Estimates for ideal, clean interfaces

## V3Sn(100) [Pm-3n] grown on TaB2(0001) [P6/mmm]
ML-predicted r2SCAN+rVV10 results
work of separation: 4.37 J/m2

## Nb2Se3(10-1) [P21/m] grown on ZnO(10-10) [P63mc]
ML-predicted r2SCAN+rVV10 results
remark: this method failed a lab check: work of separation
work of separation: 0.65 J/m2

## Zr(0001) on Al-ended AlB2(0001) (aluminium diboride structure)
ML-predicted r2SCAN+rVV10 results
remark: this method has passed no lab check, and failed one on pairs that react
work of separation: 3.77 J/m2

## ThTe(100) [Pm-3m] grown on Bi2O2Te(101) [I4/mmm]
ML-predicted r2SCAN+rVV10 results
remark: this method failed a lab check: work of separation
work of separation: 3.57 J/m2

## BaPdS2(110) [Cmcm] grown on CdSiAs2(110) [I-42d]
ML-predicted r2SCAN+rVV10 results
work of separation: 0.56 J/m2

## NdS(100) [Fm-3m] grown on MgF2(100) [P42/mnm]
ML-predicted r2SCAN+rVV10 results
remark: this method failed a lab check: work of separation
work of separation: 0.66 J/m2

## Tm(10-10) [P63/mmc] grown on TiAl(110) [P4/mmm]
ML-predicted r2SCAN+rVV10 results
work of separation: 2.53 J/m2

## ThN(100) [Fm-3m] grown on V3Sn(110) [Pm-3n]
ML-predicted r2SCAN+rVV10 results
work of separation: 3.02 J/m2